Sc₂ZnGa₂ [P4/mbm] | ML-r2SCAN | plasma frequency: 3.47 eV